Machine-learning estimates for possibly hypothetical materials (not first-principles results):

ZrNi2Ga on ZnS(001)
functional: ML-DFT-r2SCAN
interfacial energy σ: -0.12 J/m^2

MgPd deposited on Ga2AsSb(110)
functional: ML-DFT-r2SCAN
interfacial energy σ: 0.48 J/m^2

Ag3Sn deposited on Si(111)
functional: ML-DFT-r2SCAN
interfacial energy σ: 0.68 J/m^2

Ti3Rh5 deposited on BeTe(001)
functional: ML-DFT-r2SCAN
interfacial energy σ: 1.07 J/m^2